Estimates, from a fitted model

Columns: ML-estimated heat of formation [eV atom⁻¹]; ML-estimated Debye θ [K]; ML-estimated volume per atom [Å³ per atom]; ML-estimated coefficient of thermal conductivity [W/(m K)]; ML-estimated bulk modulus [GPa]
Cu₀.₀₅Ni₀.₉₅As₂.₉₂: -0.18, 333, 17.52, 13.5, 108
NiAsPd (P4/nmm): -0.38, 243, 13.58, 12.2, 154
scandium bromide (ScBr₃): -2.0, 165, 30.5, 1.70, 15.5
Gd0.6Y0.4VO4: -3.2, 417, 13.61, 6.9, 126
Dy₁.₂Nd₀.₈SO₂: -3.6, 377, 17.23, 6.0, 118
V₇₁Si₂₉ (Pm3̄m): -0.48, 506, 13.26, 14.0, 175
Na3GaN2: -0.33, 432, 14.41, 4.81, 59
S₃O₈: -1.2, 224, 15.18, 2.66, 9.3
Pd₃S₂: -0.33, 271, 16.36, 13.3, 121
Cs₂KTlF₆: -2.7, 202, 20.3, 1.16, 32.6
Na₂PtBr₄: -1.2, 147, 29.1, 0.81, 15.1
Ta₂NiHIO₆: -2.2, 284, 14.12, 2.11, 72
ReBr4 (I41/amd): -0.47, 123, 29.2, 1.37, 14.1
Lu₂CuO₄: -3.0, 356, 11.93, 6.1, 151
Ag₂Pb (Fd3̄m): 0.05, 153, 20.7, 28.2, 72
MnAs₂: -0.27, 352, 17.56, 4.77, 68